Surrogate-model predictions

With ML-estimated r2SCAN+rVV10, we obtain for the Ce(111)/Y₂Si₂O₇(110) interface (remark: this method failed a lab check: a work of adhesion's change between two substrates) a separation work of 1.33 J m⁻².
With ML-estimated r2SCAN+rVV10, we obtain for Pnma CaSnO3(001) on P42/mnm CoF2(100) an ideal work of separation (W_sep) of 2.06 J m⁻².